Surrogate-model predictions

crystal  functional  remark  work of separation W$_{sep}$ [J/m2]
Os(0001) on SrMoO4(112) (scheelite structure)  estimated r²SCAN+rVV10  this method failed a lab check: a work of adhesion's change between two substrates  0.9
Mo(110) [Im$\bar{3}$m] grown on Ni$_2$In$_3$(0001) [P$\bar{3}$m1]  estimated r²SCAN+rVV10  -  3.1